Machine-learning estimates, not calculations

Fm-3m Cu(111) on Pnma Ni2Si(100)
functional: ML-predicted r²SCAN+rVV10
interface separation energy: 3.19 J/m^2

trigonal CaZn2As2(10-11)/orthorhombic MgSiN2(100)
functional: ML-predicted r²SCAN+rVV10
interface separation energy: 1.08 J/m^2

perovskite PrScO3(100)/rhombohedral Cs2O(10-14)
functional: ML-predicted r²SCAN+rVV10
interface separation energy: 0.94 J/m^2

WC-type MoP(10-11)/orthorhombic SrN6(001)
functional: ML-predicted r²SCAN+rVV10
remark: this method failed a lab check: work of separation
interface separation energy: 1.08 J/m^2

brownmillerite Ba2In2O5(100)/hexagonal LaSeF(10-10)
functional: ML-predicted r²SCAN+rVV10
interface separation energy: 1.55 J/m^2

η′-Cu6Sn5(100)/perovskite Ti3AlN(110)
functional: ML-predicted r²SCAN+rVV10
interface separation energy: 3.43 J/m^2

cubic TiC(100)/trigonal Ag2F(01-11)
functional: ML-predicted r²SCAN+rVV10
interface separation energy: 1.87 J/m^2

cubic Ir(111)/cubic Rb2SnCl6(111)
functional: ML-predicted r²SCAN+rVV10
remark: this method failed a lab check: work of separation
interface separation energy: 0.47 J/m^2

orthorhombic V3B4(110)/hexagonal LaGa2(10-12)
functional: ML-predicted r²SCAN+rVV10
interface separation energy: 2.54 J/m^2

antiperovskite Ti3InN(100)/trigonal TiSe2(0001)
functional: ML-predicted r²SCAN+rVV10
interface separation energy: 1.74 J/m^2

Mo(110) on TiC(001) (rock salt structure)
functional: ML-predicted r²SCAN+rVV10
remark: this method has passed no lab check, and failed one on pairs that react
work of interfacial separation per unit area: 3.9 J/m^2

spinel MgIn2S4(100)/tetragonal Ca4Sb2O(001)
functional: ML-predicted r²SCAN+rVV10
interface separation energy: 0.71 J/m^2

CsCl-type PrHg(111)/L12 NbIr3(100)
functional: ML-predicted r²SCAN+rVV10
interface separation energy: 3.74 J/m^2

pyrite-type RuSe2(100)/cubic CrN(100)
functional: ML-predicted r²SCAN+rVV10
interface separation energy: 0.97 J/m^2

Ca(111) bonded to MoC(10−10)
functional: ML-predicted r²SCAN+rVV10
remark: this method has passed no lab check, and failed one on pairs that react
work of interfacial separation per unit area: 3.03 J/m^2

R-3m Ba2NF(0001) on P-3m1 Ge2As2Te5(0001)
functional: ML-predicted r²SCAN+rVV10
interface separation energy: 0.57 J/m^2

cubic SrHg(110)/cubic ScPt(110)
functional: ML-predicted r²SCAN+rVV10
interface separation energy: 1.61 J/m^2

hexagonal Ru2B3(10-12)/rhombohedral NaTmS2(0001)
functional: ML-predicted r²SCAN+rVV10
remark: this method failed a lab check: work of separation
interface separation energy: 1.18 J/m^2

P63/mmc Co(0001) on Fddd RuGa2(001)
functional: ML-predicted r²SCAN+rVV10
remark: this method failed a lab check: work of separation
interface separation energy: 3.66 J/m^2

hexagonal AuSn(10-10)/body-centered tetragonal In(101)
functional: ML-predicted r²SCAN+rVV10
interface separation energy: 1.11 J/m^2

hexagonal Tb(0001)/tetragonal TiH2(112)
functional: ML-predicted r²SCAN+rVV10
interface separation energy: 2.79 J/m^2

orthorhombic Ba2ZnSb2(010)/SiO2(001) [I-42d]
functional: ML-predicted r²SCAN+rVV10
interface separation energy: 2.08 J/m^2

orthorhombic Cu2GeTe3(121)/hexagonal NdGa2(0001)
functional: ML-predicted r²SCAN+rVV10
interface separation energy: 2.16 J/m^2

hexagonal Nb2GaC(0001)/cubic MgS(100)
functional: ML-predicted r²SCAN+rVV10
remark: this method failed a lab check: work of separation
interface separation energy: 1.93 J/m^2